Within ML-r2SCAN meta-GGA, OPdSr3 [Cm, monoclinic] is found to have a plasma frequency ωp of 1.86 eV.
Cu2ZrGe (copper zirconium germanide) [Cmcm, orthorhombic] was studied in ML-r2SCAN meta-GGA, where its formation energy from the elements equals -0.40 eV/atom.
The (001) facet of intermetallic Hf3In [P4/mmm, tetragonal] was studied in ML-r2SCAN+rVV10, where its work function equals 4.22 eV.
the SiGe/Si0.8Ta0.2O2.1 interface was studied in ML-r2SCAN with hybrid band edges (remark: a learned potential made the glass; this method failed a lab check), where its conduction-band edge of Si0.8Ta0.2O2.1 above that of SiGe equals 2.37 eV.
Within ML-r2SCAN+U and HSE06, Fe6O18P3RaTi [Imma, orthorhombic] is found to have a high-frequency relative permittivity of 3.86.
melt-quenched amorphous Ni0.58Cu0.18Al0.06B0.18 was studied in ML-r2SCAN meta-GGA (remark: a learned potential made the glass), where its mass density (ρ) equals 8.07 g/cc.
Within ML-r2SCAN+rVV10 with HSE06 band edges, a rhombohedral NiS(02-21)/orthorhombic AlTaO4(010) stack (remark: this method failed a lab check) is found to have an electron barrier height of 2.43 eV.
glassy Si0.46Y0.21Sr0.21Ti0.12O1.685 was studied in ML-HSE06 hybrid DFT (remark: a learned potential made the glass), where its predicted band gap Eg including band-tail states equals 4.78 eV.
Within ML-r2SCAN meta-GGA, TaRu on a SiGe(001) substrate is found to have an interface energy E_int of 0.20 J m⁻².
Within ML-HSE06 hybrid DFT, K2Cd5O5 (potassium cadmium oxide) [Amm2, orthorhombic] is found to have a predicted band gap of 0.92 eV.
Within ML-HSE06 hybrid DFT, AcGaN2 (actinium gallium nitride) [Pmmn, orthorhombic] is found to have a high-frequency relative permittivity of 7.04.
Within ML-r2SCAN+rVV10 with HSE06 band edges, a β-Ta2N(0001)/trigonal Li2ZrF6(10-10) stack (remark: this method failed a lab check) is found to have an electron barrier height of 1.67 eV.
the Si3Ge/Hf0.6Ta0.4O2.2 interface was studied in ML-r2SCAN with hybrid band edges (remark: a learned potential made the glass; this method failed a lab check), where its conduction-band edge of Hf0.6Ta0.4O2.2 above that of Si3Ge equals 1.28 eV.
Within ML-r2SCAN+rVV10, Ag4Ga4O2Se2Te7 [C2, monoclinic] is found to have a formation energy from the elements of -0.44 eV/atom.
Within ML-r2SCAN meta-GGA, the Pt3Ta/SiO2 interface (remark: a learned potential made the glass) is found to have an unrelaxed W_sep of 0.63 J m⁻².
Within ML-r2SCAN meta-GGA, Ba3ScP15Se5 [C2] is found to have a high-frequency relative permittivity of 7.29.
Within ML-r2SCAN+U+rVV10, the (10-1) facet of K2Co(SiO3)2·4H2O [P21/c, monoclinic] (from the bulk band edges) is found to have a valence band maximum below the vacuum level of 4.96 eV.
SrPtSn3 [I4mm] was studied in ML-r2SCAN meta-GGA, where its compression modulus equals 69 GPa.
Within ML-r2SCAN+rVV10 with HSE06 band edges, antisite Ba on the Mg sublattice (BaMg) in Ba2MgAs2 (barium magnesium arsenide) [Cmc21, orthorhombic] (under the most favorable growth conditions for the defect) (remark: further charges may be stable) is found to have a formation energy (EF = Eg/2) of 1.22 eV.
Within ML-r2SCAN with HSE06's shift, glassy Ba0.04Ge0.13Si0.21Se0.62 (remark: a learned potential made the glass; this method failed a lab check) is found to have a predicted Tauc gap of 2.02 eV.
amorphous Al0.8Lu0.2O1.5 on InSb was studied in ML-r2SCAN with hybrid band edges (remark: a learned potential made the glass; this method failed a lab check), where its conduction-band edge of Al0.8Lu0.2O1.5 above that of InSb equals 3.35 eV.
Within ML-HSE06 hybrid DFT, antisite H on the C sublattice (HC) in C36H28CuN2O2 [P-1, triclinic] (remark: further charges may be stable) is found to have a (1-/0) charge transition level above the VBM of 1.93 eV.
Within ML-r2SCAN meta-GGA, TlF2 (thallium fluoride) [C2/c, monoclinic] (absolute temperature 300 K) is found to have a lattice thermal conductivity κ_pure of isotopically pure material of 0.78 W/(m·K).
Within ML-r2SCAN meta-GGA, NdP4Pd6Pr2Zr2 [P-3m1, trigonal] is found to have a plasma frequency ωp of 2.80 eV.
Mg2PbAs2 (magnesium lead arsenide) [P-3m1, trigonal] was studied in ML-r2SCAN+rVV10, where its mh equals 0.36 m_0.
The (110) facet of Sc2ZrWO8 (scandium zirconium tungsten oxide) [Cmmm, orthorhombic] (from the bulk band edges) was studied in ML-HSE06 hybrid DFT, where its valence band maximum below the vacuum level equals 8.36 eV.
a-BPO<sub>x</sub> (B:P = 66:34) was studied in ML-r2SCAN with HSE06's shift (remark: a learned potential made the glass; this method failed a lab check), where its predicted Tauc gap equals 7.63 eV.
Within ML-r2SCAN meta-GGA, H4Mg3O5 [P-3m1, trigonal] is found to have a high-frequency relative permittivity of 2.56.
Within ML-r2SCAN meta-GGA, the (102) facet of intermetallic Ta3Rh [P4/mmm, tetragonal] is found to have a work function of 4.39 eV.
Within ML-r2SCAN with HSE06 band edges, HfRh3 on an AlGaN2(10-10) substrate (remark: this method failed a lab check) is found to have an electron barrier height of 2.04 eV.
Within ML-HSE06 hybrid DFT, B2BeCaO5 [P21/c, monoclinic] is found to have a high-frequency relative permittivity of 2.78.
A native S interstitial (S_i) in S4Se2W3 [P-3m1, trigonal] (under the most favorable growth conditions for the defect) was studied in ML-r2SCAN+rVV10 with HSE06 band edges (remark: further charges may be stable), where its formation energy (EF = Eg/2) equals 3.42 eV.